orthorhombic AlInN2(010) [wurtzite (10-10)]/rhombohedral La4Ti3O12(0001) heterointerface
functional: ML-r2SCAN+rVV10 with HSE06 band edges
valence band lineup (AlInN2 measured from La4Ti3O12): 1.77 eV

Fm-3m LuN(100) on P42/mnm SnO2(100), fit 2
functional: ML-r2SCAN+rVV10 with HSE06 band edges
valence band lineup (LuN measured from SnO2): 3.36 eV

cubic GeTe(100)/orthorhombic RbO(011) heterointerface
functional: ML-r2SCAN+rVV10 with HSE06 band edges
valence band lineup (GeTe measured from RbO): 0.56 eV

tetragonal KAgO(101)/rhombohedral Bi2Se3(0001) heterointerface
functional: ML-r2SCAN+rVV10 with HSE06 band edges
valence band lineup (KAgO measured from Bi2Se3): 0.43 eV

Fm-3m HfO2(110) on I-42d CdSnP2(101)
functional: ML-r2SCAN+rVV10 with HSE06 band edges
valence band lineup (HfO2 measured from CdSnP2): -2.64 eV

hexagonal MoS2(0001)/monoclinic SrSiO3(11-1) heterointerface
functional: ML-r2SCAN+rVV10 with HSE06 band edges
valence band lineup (MoS2 measured from SrSiO3): 2.40 eV

cubic Dy2O3(110)/tetragonal HgCdTe2(112) [zincblende (110)] heterointerface
functional: ML-r2SCAN+rVV10 with HSE06 band edges
remark: 4f levels left out
valence band lineup (Dy2O3 measured from HgCdTe2): -1.91 eV

cubic Gd2O3(110)/hexagonal MoS2(0001) heterointerface, lattice match 2
functional: ML-r2SCAN+rVV10 with HSE06 band edges
remark: 4f levels left out
valence band lineup (Gd2O3 measured from MoS2): -0.41 eV

cubic InAs(111)A/cubic CeO2(111) heterointerface
functional: ML-r2SCAN+rVV10 with HSE06 band edges
valence band lineup (InAs measured from CeO2): 2.51 eV

cubic CdSe(100)/cubic ZnS(110) heterointerface
functional: ML-r2SCAN+rVV10 with HSE06 band edges
valence band lineup (CdSe measured from ZnS): 0.61 eV

cubic CsPbF3(100)/delafossite CuCrO2(1-102) heterointerface, lattice match 2
functional: ML-r2SCAN+rVV10 with HSE06 band edges
valence band lineup (CsPbF3 measured from CuCrO2): -0.40 eV

cubic CsF(100)/tetragonal CuGaS2(101) heterointerface
functional: ML-r2SCAN+rVV10 with HSE06 band edges
valence band lineup (CsF measured from CuGaS2): -2.13 eV